Surrogate-model predictions

Q: What does ML-estimated hybrid DFT (HSE06) give for a Mn–Cl defect pair (Mn_{Si}–Cl_{i}) in 4H-silicon carbide?
A: The complex binding energy for Mn_{Si} (q = +1) + Cl_{i} (q = +1) → (Mn_{Si}–Cl_{i}) (q = +2) (positive if bound) is 0.46 eV.